Estimates from a network trained on simulations (not simulated directly):

We ran ML-r2SCAN on As2HgS4 (C2) (at 300 K) and found that its κ_L (isotopically pure) is 0.82 W/(m K).